barium monoselenide (space group Pnma), Se monovacancy, optimal growth conditions for forming the defect by ML-r2SCAN+rVV10 with HSE06 band edges (remark: further charges may be stable) -> energy of formation for net charge +2 with the electron chemical potential at the VBM -3.6 eV